Estimated by a model fitted to DFT

Q: What does ML-r2SCAN+rVV10 give for I4/mmm Gd2BiO2(001) on Im-3m Ta(110)?
A: The work of separation (WoS) is 2.96 J m⁻².

Q: What does ML-r2SCAN+rVV10 give for VP(101̄0) on top of SnSe(100) (Pnma) (remark: this method failed a lab check: work of separation)?
A: The work of separation (WoS) is 0.45 J m⁻².